# Surrogate-model predictions (not calculations)

ML-HSE06 run on tetragonal Mg₂TeS [P4̄m2], S on the Mg site (remark: further charges may be stable) finished: ε(0/+1) − Ev = 0.59 eV
ML-DD-RSH-CAM run on monoclinic V₂O₅ [P2₁/m], Ir replacing O (remark: further charges may be stable) finished: ε(0/+1) − Ev = 2.89 eV
ML-HSE06 run on cubic NaTbS₂ [Fd3̄m], Tb on the S site (remark: further charges may be stable; 4f levels left out) finished: ε(0/+1) − Ev = 2.66 eV
ML-r²SCAN+rVV10 with HSE06 band edges run on Ga2AlAsSe2S [Cm], Ga on As's site (remark: further charges may be stable) finished: ε(0/+1) − Ev = 0.50 eV
ML-HSE06 run on tetragonal KRb₃Pd₂Cl₈F₄ [I4/mmm], Nb replacing F (remark: further charges may be stable) finished: ε(0/+1) − Ev = 1.65 eV
ML-r²SCAN with HSE06 band edges run on WO3 [P-1], interstitial O (remark: further charges may be stable) finished: ε(0/+1) − Ev = 1.61 eV
ML-DD-RSH-CAM run on monoclinic Ba₂In₂O₅ [C2/m], In self-interstitial (remark: further charges may be stable) finished: ε(0/+1) − Ev = 3.89 eV
ML-r²SCAN with HSE06 band edges run on orthorhombic BiNb₃O₉ [Pnma], Zn replacing Nb (remark: further charges may be stable) finished: ε(0/+1) − Ev = 0.71 eV
ML-HSE06 run on monoclinic YBS₃O₁₂ [C2/c], Cl replacing O (remark: further charges may be stable) finished: ε(0/+1) − Ev = 3.57 eV
ML-HSE06 run on Ca2HfTiN4 [P2/m], Si on Ti's site (remark: further charges may be stable) finished: ε(0/+1) − Ev = 0.01 eV
ML-HSE06 run on monoclinic Ba₃Ca₂TaWO₉ [P2₁/c], Ca self-interstitial (remark: further charges may be stable) finished: ε(0/+1) − Ev = 1.93 eV
ML-r²SCAN with HSE06 band edges run on orthorhombic Sr₂Si [Pnma], Ce replacing Sr (remark: further charges may be stable) finished: ε(0/+1) − Ev = 0.64 eV